Surrogate-model predictions for real and hypothetical materials

Formula & Space group & Case & Theory & Remark & Result \\
\hline
C$_8$F$_6$Br$_2$Cl$_2$CuN$_4$ & P2$_1$/c, #14 & - & ML-r2SCAN+rVV10 & - & hole mass 8.0 m₀ \\
Ir (111) on a molybdenum disilicide-type MoSi$_2$ (110) substrate & - & - & ML-r2SCAN+rVV10 & this method failed a lab check & interfacial work of separation 5.07 J/m^2 \\
Ti$_6$O & P$\bar{3}$1m, #162 & - & ML-r2SCAN & - & intrinsic resistivity at 300 K 65 μΩ·cm \\
junction between β-Al$_{0.25}$In$_{0.25}$Ga$_{1.5}$O$_3$ and β-Al$_{1.5}$In$_{0.5}$O$_3$ on β-Al$_{1.5}$Ga$_{0.5}$O$_3$($\bar{2}$01) & - & - & an ML model of a dielectric-dependent hybrid + spin-orbit coupling & this method failed a lab check & conduction-band offset (β-Al$_{1.5}$In$_{0.5}$O$_3$ minus β-Al$_{0.25}$In$_{0.25}$Ga$_{1.5}$O$_3$) 0.88 eV \\
CsIr4GaAl2Ge & P4/nmm & - & ML-r2SCAN+rVV10 & - & shear modulus G 41.1 GPa \\
SiGe (001) with a La$_2$Sn$_5$ overlayer & - & - & ML-r2SCAN & - & areal energy density of the interface 0.36 J/m^2 \\
junction between β-Ga$_2$O$_3$ and β-Al$_{1.25}$In$_{0.5}$Ga$_{0.25}$O$_3$ on β-Al$_{0.5}$Ga$_{1.5}$O$_3$($\bar{2}$01) & - & - & an ML model of a dielectric-dependent hybrid + spin-orbit coupling & this method failed a lab check & conduction-band offset (β-Al$_{1.25}$In$_{0.5}$Ga$_{0.25}$O$_3$ minus β-Ga$_2$O$_3$) 0.58 eV \\
amorphous Si54Ca22La15Al9 oxynitride with 54% N & - & - & ML-r2SCAN+rVV10 & a learned potential made the glass & density 3.60 g/cm^3 \\
BaCo2Al5 & Immm & (103) surface & ML-r2SCAN & - & surface energy 1.14 J/m^2 \\
Sc$_6$AsS$_4$ & Cmcm, #63 & - & ML-r2SCAN & - & predicted energy gap 0.00 eV \\
KSi7SnAs3 & C2/m & temperature: 300 & ML-r2SCAN & - & direction-averaged phonon thermal conductivity of the isotopically pure crystal at 300 K from the Boltzmann transport equation with r2SCAN 4.7 W m-1 K-1 \\
amorphous Ir51B49 oxynitride with 24% N & - & - & ML-r2SCAN+rVV10 & a learned potential made the glass & formation energy per atom (E$_{form}$) -1.51 eV atom⁻¹ \\